Properties predicted by machine learning for known or invented materials.

We ran ML-HSE on SrTiSiO5 (Cm) and found that its high-frequency dielectric constant is 3.75.